compound	symmetry	case	method	remark	result
ZnSrAs<sub>2</sub>	I4/mmm	-	ML-r²SCAN	without LO-TO splitting	ω<sub>max</sub>(Γ) 229 1/cm
solid solution of barium in ruthenium at a temperature of 550 K	-	-	ML-r²SCAN	-	ΔG<sub>seg</sub> at grain boundaries -1.93 eV
C<sub>12</sub>H<sub>17</sub>VO<sub>5</sub>Se	P-1	-	ML-HSE06	-	predicted energy band gap 3.14 eV
MgTe/MgTe on CdTe(001)	-	-	ML-HSE06 with spin–orbit coupling	this method failed a lab check	electron barrier from the first layer into the second layer 0.00 eV
Cmcm BaCu4S3(011) on P42/mcm AgTaF6(001)	-	-	ML-r2SCAN+rVV10 with HSE06 band edges	-	hole barrier from BaCu<sub>4</sub>S<sub>3</sub> into AgTaF<sub>6</sub> 3.45 eV
CoFeLuSi<sub>2</sub>	I-4m2	-	ML-r²SCAN	-	room-temperature resistivity 11.6 micro-ohm cm
Cu (001) on CaZrO<sub>3</sub> (001)	-	-	ML-r2SCAN+rVV10 with HSE06 band edges	-	electron Schottky barrier 1.81 eV
Mo<sub>2</sub>NiFe<sub>14</sub>AlMg	Cmmm	-	ML-r²SCAN	-	intraband plasma frequency 2.92 eV
KTbSe2	R-3m	interstitial Tb	ML-r2SCAN+rVV10 with HSE06 band edges	further charges may be stable; 4f levels left out	(+/0) charge transition level above the VBM 2.54 eV
amorphous Si73Ni27 oxide	-	-	ML-r2SCAN+rVV10	a learned potential made the glass	E-modulus 66 GPa
Ti<sub>3</sub>SiN	Cmcm	-	ML-r2SCAN+rVV10	-	bulk modulus B<sub>0</sub> 191 GPa
Zn3TeI4	I-4m2	(114) surface	ML-r2SCAN+rVV10	-	surface energy σ 0.29 J m-2
melt-quenched amorphous Zr<sub>0.52</sub>Ge<sub>0.22</sub>Si<sub>0.22</sub>Ta<sub>0.04</sub>O<sub>2.02</sub>	-	-	ML-r2SCAN with HSE06's shift	a learned potential made the glass; this method failed a lab check	predicted E<sub>g</sub> (Tauc) 5.34 eV
IrPt3Ge4	P21/m	Ge and Ir on each other's sites, charge: 0	ML-r²SCAN	-	energy cost of swapping two nearby atoms 2.24 eV
HfMoS4	R-3m	temperature: 300	ML-r2SCAN+rVV10	-	isotropic average of the lattice thermal conductivity tensor at room temperature without isotopic disorder (phonon Boltzmann equation, r2SCAN meta-GGA) 26.0 W/mK
tantalum diboride (TaB<sub>2</sub>)	P6/mmm	(0001) slab	ML-RPBE	-	DFT-RPBE adsorption energy E<sub>ads</sub> of O -1.82 eV
a-HfO<sub>2</sub> covered by Hf<sub>3</sub>Tl	-	-	ML-r²SCAN	a learned potential made the glass	unrelaxed interfacial separation energy per unit area 2.82 J m-2
zirconium (Zr)	P6<sub>3</sub>/mmc	La at infinite dilution	ML-r²SCAN	-	heat of solution ΔH<sub>sol</sub> from the pure element 0.73 eV
orthorhombic SrH<sub>2</sub> (001) with a fcc Pd (111) overlayer	-	-	ML-r2SCAN+rVV10	this method failed a lab check	work of separation per unit area 1.99 J m-2
melt-quenched amorphous Se<sub>0.6</sub>Ti<sub>0.21</sub>In<sub>0.19</sub>	-	-	ML-r²SCAN	a learned potential made the glass	DC dielectric constant 23.7
ZrS3	Cmcm	F on S's site, in the growth that favours it most	ML-r2SCAN+rVV10 with HSE06 band edges	further charges may be stable	formation energy ΔE<sub>f</sub> with the Fermi level at the center of the bandgap 1.09 eV
ZrCu5 on In2AsP(001)	-	-	ML-r2SCAN with HSE06 band edges	this method failed a lab check	electron Schottky barrier -0.15 eV
fcc Pd (111)/trigonal Ge<sub>2</sub>As<sub>2</sub>Te<sub>5</sub> (0001) stack	-	-	ML-r2SCAN+rVV10 with HSE06 band edges	this method failed a lab check	electron Schottky barrier 0.21 eV
Fd-3m C(100) on R-3c Al2O3(0001)	-	-	ML-r2SCAN+rVV10	this method failed a lab check	work of separation per unit area 1.24 J m-2